# Output of a DFT surrogate for possibly hypothetical materials

With ML-r2SCAN meta-GGA, we obtain for KTeF5 [P4/nmm] (at 300 K) an isochoric heat capacity of 2.18 MJ/(m³ K). With ML-r2SCAN meta-GGA, we obtain for Ta$_2$PdN [#63] a reflectance (450 nm) of 52.2 %.